Neural-network predictions for known or invented materials (not simulated directly)

| Compound | Symmetry | Case | Functional | Remark | Result |
|---|---|---|---|---|---|
| LiAlZn₂Ni₂O₈ | C2 | - | ML-r2SCAN+U | - | bulk modulus B 166 GPa |
| ZnTe/In0.25Al0.75As0.875Sb0.125 on InAs(110) | - | - | ML-HSE06 + SOC | this method failed a lab check | ΔEv (ZnTe relative to In₀.₂₅Al₀.₇₅As₀.₈₇₅Sb₀.₁₂₅) -0.09 eV |
| C₆H₂₀Cl₂N₂O₂ | P1̄ | - | ML-r2SCAN+rVV10 | - | valence-band hole effective mass 9.4 mₑ |
| AgMg2InS4 | I-42m | Dy on Ag's site, in the growth that favours it most | ML-r2SCAN with HSE06 band edges | further charges may be stable | defect formation energy at mid-gap 1.83 eV |
| Al2RhO5 | C2/c | neutral O vacancy, O-rich | ML-DFT (r2SCAN) | - | ΔEf 3.17 eV |
| NbIr(110) on top of KPrO₂(0001) | - | - | ML-r2SCAN+rVV10 | this method failed a lab check | interface separation energy 0.40 J/m2 |
| InₓGa₁₋ₓP (x = 0.3125)/Cd₀.₁₂₅Mg₀.₈₇₅S₀.₆₂₅Se₀.₃₇₅ on GaSb(001) | - | - | ML-HSE06 + SOC | this method failed a lab check | ΔEv (In₀.₃₁₂₅Ga₀.₆₈₇₅P relative to Cd₀.₁₂₅Mg₀.₈₇₅S₀.₆₂₅Se₀.₃₇₅) 1.53 eV |
| MoCrN | P2₁/c | - | ML-DFT (PBEsol) | - | bulk modulus B 316 GPa |
| Fe8PtUTa6O32 | P1 | - | ML-DFT (r2SCAN) | - | bulk modulus B 175 GPa |
| RaSi4O9 | C2 | - | ML-DFT (r2SCAN) | - | high-frequency dielectric constant 2.84 |
| Sr₂WRh₃ (101̄1) | R3̄m | - | ML-DFT (r2SCAN) | - | specific surface energy 1.09 J/m2 |
| ScMg₁₂ | P4̄n2 | - | ML-DFT (r2SCAN) | - | plasma energy 4.17 eV |
| RuAl(110)/SiC(101̄0) (4H structure) interface | - | - | ML-r2SCAN+rVV10 with HSE06 band edges | - | electron Schottky barrier 1.75 eV |
| Ca5I2O12 | P312 | (0001) surface | ML-DFT (r2SCAN) | - | ionization potential (IP) 5.22 eV |
| Ca₂ZnN₂(001) deposited on hexagonal GaN(0001)A | - | - | ML-r2SCAN+rVV10 with HSE06 band edges | - | ΔEv (Ca₂ZnN₂ relative to GaN) 1.20 eV |
| Y₂PdGe | P2₁/m | - | ML-r2SCAN+rVV10 | - | plasma energy 1.76 eV |
| Ca₃SnO(100) deposited on GaSb(110) | - | - | ML-r2SCAN+rVV10 with HSE06 band edges | - | ΔEv (Ca₃SnO relative to GaSb) 0.69 eV |
| Ca₁₃Mg₂ | P1̄ | - | ML-DFT (r2SCAN) | - | shear modulus G 8.5 GPa |
| TiIr₃(100) on top of Si₃Ge(112) [diamond structure (110)] | - | - | ML-r2SCAN+rVV10 | this method failed a lab check | interface separation energy 4.99 J/m2 |
| LiMnSe₂ | Pbcn | missing manganese atom | ML-DD-RSH-CAM | further charges may be stable | transition level ε(0/-1) measured from the VBM 0.46 eV |
| Bi₂Ge₂O₇ (331) | Fd3̄m | - | ML-DFT (r2SCAN) | - | specific surface energy 0.72 J/m2 |
| 3C-SiC(110)–Hf₃Si₂ interface | - | - | ML-DFT (r2SCAN) | - | interfacial energy σ 2.12 J/m2 |
| AgBi₂Se₃Cl | P2₁/m | zirconium substituting for bismuth | ML-r2SCAN+rVV10 with HSE06 band edges | further charges may be stable | transition level ε(+1/0) measured from the VBM 1.10 eV |
| a-Sb₁₃Te₈₇ (at.%) | - | - | an ML model of a learned potential | - | mass density (ρ) 6.04 g cm⁻³ |
| Si₀.₃₁₂₅Ge₀.₅₉₃₇₅Sn₀.₀₉₃₇₅/Si₀.₅Ge₀.₄₃₇₅Sn₀.₀₆₂₅ on Si(001) | - | - | ML-HSE06 + SOC | this method failed a lab check | ΔEc (Si₀.₅Ge₀.₄₃₇₅Sn₀.₀₆₂₅ relative to Si₀.₃₁₂₅Ge₀.₅₉₃₇₅Sn₀.₀₉₃₇₅) -0.05 eV |
| RbLiTeO₃·2H₂O | P1 | - | ML-DFT (r2SCAN) | - | formation energy from the elements -1.37 eV atom⁻¹ |
| SrGa₂Ge₂O₈ | P2₁/c | tin substituting for gallium, in the growth regime where the defect forms most readily | ML-r2SCAN with HSE06 band edges | further charges may be stable | defect formation energy at mid-gap 0.15 eV |
| Ac₂CuO₄ | I4/mmm | - | ML-DFT (r2SCAN) | - | CBM effective mass 0.89 mₑ |
| Zn₂(SO₃)(SO₄) | P1̄ | - | ML-DFT (r2SCAN) | - | valence-band hole effective mass 4.3 mₑ |
| C15H23AlSi | P21/c | - | ML-DFT (r2SCAN) | - | bulk modulus B 9.1 GPa |
| SrMg₄As | Pmma | - | ML-DFT (r2SCAN) | - | estimated energy band gap 0.00 eV |
| Dy2S3 | R-3c | (01-18) surface | ML-DFT (r2SCAN) | 4f levels left out | ionization potential (IP) 5.93 eV |